CsK2InBr6 (P-1) by ML-r2SCAN+rVV10 => predicted least direct gap 3.36 eV
Ca$_3$ZnS$_4$ (Pmn2$_1$, No. 31) by ML-HSE06 => predicted least direct gap 3.90 eV
NaTl(SeO$_4$)$_2$ (C2/m, No. 12) by ML-r²SCAN => predicted least direct gap 2.31 eV
trigonal K3LuSb2O6 (P-3m1) by ML-HSE06 => predicted least direct gap 4.10 eV
LaBiS3 (Pnma) by ML-HSE06 => predicted least direct gap 2.14 eV
Lu$_2$ZnGa$_8$Se$_{13}$ (P1, No. 1) by ML-r2SCAN+rVV10 => predicted least direct gap 1.74 eV
LiTlCd$_2$Se$_4$ (I$\bar{4}$2m, No. 121) by ML-HSE06 => predicted least direct gap 1.49 eV
Ce2NBr3 (I41/a) by ML-r2SCAN+U => predicted least direct gap 1.72 eV
lead vanadate fluorapatite (Pb$_5$V$_3$O$_{12}$F) by ML-HSE06 => predicted least direct gap 4.25 eV
Ge$_4$Si (P4$_1$2$_1$2, No. 92) by ML-r²SCAN => predicted least direct gap 0.92 eV
K$_2$Rb$_2$NiW$_2$F$_{17}$ (I$\bar{4}$, No. 82) by ML-r2SCAN+U => predicted least direct gap 1.86 eV
Rb$_3$Sm$_2$EuPa$_3$O$_{18}$ (P$\bar{1}$, No. 2) by ML-r²SCAN (remark: 4f levels left out) => predicted least direct gap 0.28 eV
perovskite rubidium calcium hydride by ML-r²SCAN => predicted least direct gap 3.88 eV
Mg$_3$YN$_3$ (Pnma, No. 62) by ML-r²SCAN => predicted least direct gap 1.94 eV
RaSeO$_2$ (Cmcm, No. 63) by ML-HSE06 => predicted least direct gap 3.00 eV
Mo$_3$Pd$_5$W$_2$O$_{20}$ (P2/c, No. 13) by ML-r2SCAN+U+rVV10 => predicted least direct gap 1.08 eV
AgZn$_2$GaTe$_4$ (I$\bar{4}$2m, No. 121) by ML-r2SCANh => predicted least direct gap 1.76 eV
IrSbS (Pbca) by ML-HSE06 => predicted least direct gap 2.18 eV
K3TlCu4C4Se12 (P4cc) by ML-HSE06 => predicted least direct gap 1.92 eV
Ba$_3$GeTiN$_4$ (P2$_1$/c, No. 14) by ML-r²SCAN => predicted least direct gap 1.51 eV
Tm$_2$ZrO$_5$ (P2$_1$/c, No. 14) by ML-r²SCAN (remark: 4f levels left out) => predicted least direct gap 4.55 eV
Ba2AlSiP (P21/m) by ML-HSE06 => predicted least direct gap 0.62 eV
LaMoO$_3$ (Pm$\bar{3}$m, No. 221) by ML-r2SCAN+U+rVV10 => predicted least direct gap 2.44 eV
FeC2N5 (P21/c) by ML-HSE06 => predicted least direct gap 2.39 eV